Machine-learning estimates, not calculations

crystal; method; remark; interface separation energy [J/m2]
orthorhombic Ca2Ge(100) covered by orthorhombic AlTaO4(010); ML-r2SCAN+rVV10; -; 1.44
cubic CuAu3(111) covered by cubic YPt3(100); ML-r2SCAN+rVV10; -; 3
TaN(11-20) (P-62m) covered by tetragonal PaAs2(001); ML-r2SCAN+rVV10; -; 1.23
Pm-3n Mo3Si(100) on Fm-3m RbBr(100); ML-r2SCAN+rVV10; this method failed a lab check: work of separation; 0.78
I4/m Ti5Te4(110) on P63/mmc GaS(0001); ML-r2SCAN+rVV10; this method failed a lab check: work of separation; 0.28
rhombohedral PdCoO2(01-15) covered by hexagonal TaS2(0001); ML-r2SCAN+rVV10; -; 1.36
orthorhombic NiSb2(010) covered by cubic YNi2(100); ML-r2SCAN+rVV10; -; 2.81
rhombohedral MnTiO3(01-12) covered by hexagonal V2AlC(0001); ML-r2SCAN+rVV10; this method failed a lab check: work of separation; 2.87